Task: estimate the ML-r2SCAN meta-GGA result for Cu6O20Sc2Si3Y2 (P2_1/c).
Answer: ion-clamped dielectric constant (r²SCAN) 7.0

Q: What does ML-r2SCAN meta-GGA give for amorphous ZrO2 covered by BaMo (remark: a learned potential made the glass; this method failed a lab check)?
A: The effective work function of the metal on the dielectric is 3.6 eV.

Task: estimate the ML-r2SCAN meta-GGA result for the hafnium titanium nitride Hf2TiN4 (Fd-3m).
Answer: modulus of rigidity (G) 121 GPa

Q: What does ML-r²SCAN+rVV10 give for CoAl(110) bonded to TiO2-terminated SrTiO3(001) (remark: this method failed a lab check)?
A: The ideal work of separation is 1.5 J m⁻².

Task: estimate the ML-r²SCAN+rVV10 result for Cs2NiSe16 (P4212).
Answer: effective mass of holes 4 mₑ

Task: estimate the ML-r2SCAN meta-GGA result for the Be2Fe–Si(111) interface, with Pd segregated at the interface.
Answer: interfacial energy 1.0 J m⁻²

Task: estimate the ML-r²SCAN+rVV10 result for amorphous 65.3La2O3–34.7HfO2 (mol%) (remark: a learned potential made the glass).
Answer: formation energy per atom -3.7 eV per atom

Task: estimate the ML-r²SCAN with HSE06 band edges result for interstitial S in MgZn3S4 (P3m1) (in the growth that favours it most) (remark: further charges may be stable).
Answer: formation energy (EF = Eg/2) 1.7 eV

Q: What does ML-r²SCAN with HSE06 band edges give for the Al_Mg defect in calcium magnesium oxide Ca3MgO4 (Cmmm) (growth conditions giving the lowest defect formation energy) (remark: further charges may be stable)?
A: The formation energy (EF = Eg/2) is -0.2 eV.

Task: estimate the ML-HSE06 + spin-orbit coupling result for Si0.6875Ge0.3125/Al0.9375Ga0.0625As0.5P0.375Sb0.125, (110) orientation, at the in-plane lattice constant of AlAs0.25P0.75 (remark: this method failed a lab check).
Answer: VBO (first layer − the second layer) 0.3 eV

Q: What does ML-r2SCAN meta-GGA give for a dilute Cu solute in gold (Fm-3m)?
A: The solution enthalpy referenced to the pure solute element is 0.0 eV.

Task: estimate the ML-r²SCAN+rVV10 result for F-43m ZnTe(110) on C2/m As2Te3(001) (remark: this method failed a lab check).
Answer: ideal work of separation 0.2 J m⁻²